Surrogate-model predictions

Ca4P2O(001) grown on Ba3P4(100) by ML-r2SCAN+rVV10 -> work of separation W_sep 0.79 J/m²
RbF(100) grown on K2Se3(010) by ML-r2SCAN+rVV10 -> work of separation W_sep 0.34 J/m²